ML-r2SCAN+rVV10 predicts that rhombohedral MnTiO3(01-12) covered by tetragonal MgF2(110) (remark: this method failed a lab check) has an interface separation energy of 1.0 J m-2.